Machine-learning estimates, not calculations

With ML-predicted hybrid DFT (HSE06), we obtain for La on Ga's site next to interstitial Li in zinc-blende GaAs (F-43m) a binding energy (positive if they attract) (La_Ga(0) + Li_i(+1) → La_Ga–Li_i(+1)) of 0.16 eV.
Calculations on Re migration by the vacancy mechanism in SiC (F-43m) (3C, on C's site, paired with a vacancy of C, charge +2) with ML-predicted DFT (r2SCAN) yield a migration barrier of 5.33 eV.
Calculations on C on the O site complexed with B on the Hf site (CO–BHf) in hafnium dioxide (HfO$_2$) (No. 29) with surrogate hybrid DFT (HSE06) (remark: shallow levels aren't counted) yield a transition level above valence band (0/-3) of 3.74 eV.
Calculations on diffusion of interstitial Cu in gallium mononitride (GaN) (No. 186) (wurtzite, doubly positive) with surrogate DFT (r2SCAN) yield a migration barrier of 0.89 eV.